ML-DFT-r2SCAN gives Cu12MoNb6O30 in No. 119 a Fröhlich α (electrons) of 3.04.

ML-DFT-r2SCAN predicts that GeBaS3 in Pnma has a Fröhlich α (electrons) of 2.91.

ML-DFT-r2SCAN predicts that As2O4Ra in No. 4 has a Fröhlich α (electrons) of 5.3.

ML-DFT-r2SCAN gives Cs2MoO4 in Pnma a Fröhlich α (electrons) of 11.6.

ML-r2SCAN+rVV10 and r2SCAN gives Li2SrCl4 in I-42d a Fröhlich α (electrons) of 3.60.

ML-r2SCAN+rVV10 and r2SCAN gives Sn2SO7 in Pmn21 a Fröhlich α (electrons) of 1.99.

ML-DFT-r2SCAN predicts that Tl2PdF4 in I4/mmm has a Fröhlich α (electrons) of 5.9.

ML-DFT-r2SCAN gives LaCrN3 in Ama2 a Fröhlich α (electrons) of 1.56.

ML-DFT-r2SCAN gives BaMg2O7Si2 in No. 15 a Fröhlich α (electrons) of 3.04.

ML-DFT-r2SCAN gives AuRhS2 in R-3m a Fröhlich α (electrons) of 0.0337.

ML-r2SCAN+rVV10 and r2SCAN gives Na2CuNiP2S8 in P42/mnm a Fröhlich α (electrons) of 3.19.

ML-r2SCAN+rVV10 and r2SCAN predicts that AuBaCaSb in No. 216 has a Fröhlich α (electrons) of 0.295.

ML-DFT-r2SCAN predicts that GeO10Sr6Ti in No. 130 has a Fröhlich α (electrons) of 4.6.

ML-DFT-r2SCAN predicts that As2CaO6 in No. 162 has a Fröhlich α (electrons) of 1.88.

ML-r2SCAN+rVV10 and r2SCAN predicts that ordered Rb2Sr0.5Ca0.5CdSb2 in No. 5 has a Fröhlich α (electrons) of 0.80.

ML-DFT-r2SCAN predicts that BaIn2IrO13Se3 in No. 2 has a Fröhlich α (electrons) of 6.8.